Surrogate-model predictions

[surrogate r2SCAN] Ag, Na–vacancy pair moving on the Ag sublattice: migration barrier = 0.75 eV
[surrogate HSE06] BN [F-43m], Be migration by the vacancy mechanism, zinc-blende, on B's site, paired with a vacancy of B, charge -4: migration barrier = 3.04 eV
[ML-estimated r2SCAN] NTa [P-6m2, #187], Ge–vacancy pair moving on the N sublattice, WC-type: migration barrier = 5.15 eV
[ML-HSE06] ZrSiO4 [I41/amd], Se migration by the vacancy mechanism, zircon-type, on O's site, paired with a vacancy of O, charge 0: migration barrier = 4.21 eV
[ML-predicted HSE06] Ga2O3 [C2/m], Ni migration by the interstitial mechanism, β-phase, charge 0: migration barrier = 0.34 eV
[surrogate r2SCAN] Ta [Im-3m, #229], P–vacancy pair moving on the Ta sublattice, bcc: migration barrier = 1.07 eV
[ML-r2SCAN] O2Zr [P21/c, #14], migration of the Ru interstitial, monoclinic, +2 charge state: migration barrier = 3.47 eV
[ML-r2SCAN] Rh, Cr–vacancy pair moving on the Rh sublattice: migration barrier = 1.67 eV